Approximate values from a learned model for real and hypothetical materials (not first-principles results):

According to ML-r2SCAN with HSE06 band edges, Mg deposited on diamond(111) (remark: this method failed a lab check) has an electron barrier height of 4.26 eV.

According to ML-HSE06 + SOC, the junction between Ga0.0625In0.9375As and In0.3125Al0.4375Ga0.25As on a (001) GaAs substrate (remark: this method failed a lab check) has a valence band offset of In0.9375Ga0.0625As with respect to In0.3125Al0.4375Ga0.25As of 0.43 eV.

At the ML-r2SCANh level, In5Y3O12 (space group P-3, No. 147) (remark: without LO-TO splitting) shows a top zone-centre optical mode of 640 cm⁻¹.

According to ML-r2SCAN, the (20-1) BiCu2Ga2ZnTa12C6 surface (space group C2, No. 5) has a surface energy σ of 1.83 J/m^2.

At the ML-r2SCAN with HSE06 band edges level, ZrNi2Ga on InGaP2(110) (remark: this method failed a lab check) shows an electron barrier height of 0.71 eV.

At the ML-r2SCAN level, SrHf3TiSiRu5 (space group P-6m2) shows a shear elastic modulus of 66 GPa.

According to ML-PBEsol, FeHfSi3 (space group P-6m2, No. 187) has a compression modulus of 165 GPa.

At the ML-HSE06 level, the (101) Sr3Ag12Sn5Te8Pb6 surface (space group P-1, No. 2) (from the bulk band edges) shows an ionisation energy of 4.41 eV.

At the ML-r2SCAN level, the (100) N2FeGe2 surface (space group C2/m, No. 12) shows a workfunction of 4.67 eV.

At the ML-r2SCAN+rVV10 level, La(001) bonded to Ti-terminated Ti2AlN(0001) (211 MAX structure) (remark: this method failed a lab check) shows a work of separation (WoS) of 2.78 J/m^2.

According to ML-r2SCAN, Ba4UTaF16 (space group P21) (remark: without LO-TO splitting) has a top zone-centre optical mode of 544 cm⁻¹.

At the ML-r2SCAN level, calcium fluoride (CaF2) (space group P4_2/mnm, No. 136) (remark: without LO-TO splitting) shows a top zone-centre optical mode of 443 cm⁻¹.

At the ML-r2SCAN and r2SCAN+rVV10 level, MoTe3O12 (space group Pc, No. 7) shows an electronic dielectric constant of 4.75.

According to ML-HSE06 on a learned potential's paths, Cu migration by the vacancy mechanism in BaYCuSe3 (space group Cmcm) (charge: 1, path: the easiest) has a barrier height for migration of 1.57 eV.

At the ML-RPBE level, the (101) SnInMgY surface (space group Pmmm, No. 47) shows an oxygen adsorption energy calculated with the RPBE functional of -1.50 eV.

According to ML-r2SCAN, Ag2Au4Sb (space group I4/mmm) has a shear elastic modulus of 19.8 GPa.